Estimates, from a fitted model

Columns: ML-estimated static dielectric constant; ML-estimated forbidden gap [electron volts]
PbTi0.72Hf0.28O3 = 200, 3.79
SrV0.6P0.4O2.93 (Pm-3m) = 19, 1.42
TaPrCa2O6 = 28, 4.44
BaH4N2 = 9, 3.70
CoAgPCl2O3 = 6.9, 3.77
Sn2TaGdO6 = 53, 2.66
HfH8Cl4O4 = 5.8, 6.18
ZnSr2Si4O11 = 7.6, 6.29
Te2PdO5 = 10, 1.92
La2O2(TiN2) = 63, 2.01
ZnScSiF9 = 6.0, 8.71
ZnMgGe = 25, 0.64
Cu0.1Mg0.9O = 10, 3.31
Zn0.2Mn2.8O4 = 13, 2.28
SrSnGe3O9 = 9, 4.64
La0.95Na0.05ScO3 = 28, 5.91